Predictions of a model fitted to DFT for real and hypothetical materials.

Calculations on tetragonal Ca2AsO3N (P-421c, tetragonal) with ML-r2SCAN yield a maximum longitudinal piezoelectric coefficient e33* of 0.31 C/m2.
Calculations on tetragonal InGaSb4Se6 (P-42c, tetragonal) with ML-r2SCAN and PBEsol+U yield a maximum longitudinal piezoelectric coefficient e33* of 0.52 C/m2.
Calculations on monoclinic K2Ga2Te3S (C2, monoclinic) with ML-r2SCAN+rVV10 and r2SCAN yield a maximum longitudinal piezoelectric coefficient e33* of 0.24 C/m2.
Calculations on tetragonal NiScTaO6 (P42nm, tetragonal) with ML-r2SCAN+U and HSE06 yield a maximum longitudinal piezoelectric coefficient e33* of 0.56 C/m2.
With ML-r2SCAN, we obtain for orthorhombic SrCdO2 (Pna21, orthorhombic) a maximum longitudinal piezoelectric coefficient e33* of 1.85 C/m2.
With ML-r2SCAN+rVV10 and r2SCAN, we obtain for orthorhombic Si2O3(SO4) (Pmn21, orthorhombic) a maximum longitudinal piezoelectric coefficient e33* of 0.26 C/m2.
With ML-r2SCAN+rVV10 and r2SCAN, we obtain for tetragonal AgAlSiSe4 (I-4, tetragonal) a maximum longitudinal piezoelectric coefficient e33* of 0.17 C/m2.
Calculations on monoclinic Na2B2Se3S (C2, monoclinic) with ML-r2SCAN yield a maximum longitudinal piezoelectric coefficient e33* of 0.43 C/m2.
With ML-r2SCAN, we obtain for cubic PdSnSe (P213, cubic) a maximum longitudinal piezoelectric coefficient e33* of 0.11 C/m2.
Calculations on Nd3CuSiTe7 (P212121) with ML-r2SCAN yield a maximum longitudinal piezoelectric coefficient e33* of 0.63 C/m2.
With ML-r2SCAN, we obtain for monoclinic Ag2B2SeS3 (C2, monoclinic) a maximum longitudinal piezoelectric coefficient e33* of 0.29 C/m2.
With ML-r2SCAN+rVV10 and r2SCAN, we obtain for AgInGeSe4 (I-4) a maximum longitudinal piezoelectric coefficient e33* of 0.23 C/m2.
Calculations on tetragonal Ag2HgSiS4 (I-42m, tetragonal) with ML-r2SCAN yield a maximum longitudinal piezoelectric coefficient e33* of 0.48 C/m2.
Calculations on tetragonal Ag2ZnSiTe4 (I-4, tetragonal) with ML-r2SCAN+rVV10 and r2SCAN yield a maximum longitudinal piezoelectric coefficient e33* of 0.11 C/m2.
With ML-r2SCAN and HSE06, we obtain for Na2Al2SiS6 (Cc) a maximum longitudinal piezoelectric coefficient e33* of 0.32 C/m2.
Calculations on NeNa3Zn3Sn3As3P2 (P212121) with ML-r2SCAN+rVV10 and r2SCAN yield a maximum longitudinal piezoelectric coefficient e33* of 0.10 C/m2.
Calculations on hexagonal KBe4SbO7 (P63mc, hexagonal) with ML-r2SCAN yield a maximum longitudinal piezoelectric coefficient e33* of 0.15 C/m2.
Calculations on monoclinic Sc6MnCu3Pd2O13 (P21, monoclinic) with ML-r2SCAN+U and HSE06 yield a maximum longitudinal piezoelectric coefficient e33* of 0.22 C/m2.
With ML-r2SCAN and PBEsol+U, we obtain for stannite-type copper nickel tin sulfide a maximum longitudinal piezoelectric coefficient e33* of 0.14 C/m2.
Calculations on orthorhombic Ag2BeSiS4 (Pmn21, orthorhombic) with ML-r2SCAN yield a maximum longitudinal piezoelectric coefficient e33* of 0.27 C/m2.
Calculations on Y9Cu4BiSO16 (Pmm2) with ML-r2SCAN yield a maximum longitudinal piezoelectric coefficient e33* of 0.60 C/m2.
Calculations on orthorhombic Li3GaSe3 (Pna21, orthorhombic) with ML-r2SCAN yield a maximum longitudinal piezoelectric coefficient e33* of 0.18 C/m2.
With ML-r2SCAN, we obtain for orthorhombic RbSr(BCl4)3 (Pna21, orthorhombic) a maximum longitudinal piezoelectric coefficient e33* of 0.10 C/m2.
With ML-r2SCAN, we obtain for KH4B5C2O8 (Pma2) a maximum longitudinal piezoelectric coefficient e33* of 0.23 C/m2.